ML-DFT-r2SCAN predicts that Co12Al11P (#12) has an energy of formation of -0.49 eV per atom.
ML-r²SCAN+rVV10 predicts that BaZnMnTe3 (#63) has a mean electron mass of 0.49 electron masses.
ML-DFT-r2SCAN predicts that Li9TiSn6Ru6Au8 (#6) has an energy of formation of -0.35 eV per atom.
ML-DFT-r2SCAN predicts that SmHgW2O8 (#14) has a mean lattice thermal conductivity with one isotope of each element at 300 K by the Boltzmann equation in r2SCAN of 1.24 W/(m K).
ML-DFT-r2SCAN gives non-crystalline Nb0.46Si0.41Sc0.13Ox (remark: a learned potential made the glass) a static dielectric constant of 11.1.
ML-DFT-HSE06 predicts that O-site Cl in Ba2LaVO6 (#148) (remark: further charges may be stable) has a transition level above valence band (0/-1) of 3.27 eV.
ML-r²SCAN+rVV10 with HSE06 band edges gives tetragonal Ba3In2O6(001) grown on aragonite-type NdBO3(101) (remark: 4f levels left out) a valence offset (film less substrate) of 1.02 eV.
ML-DFT-r2SCAN gives the (001) surface plane of ThTc2B2 (#70) a surface energy of 2.31 J/m².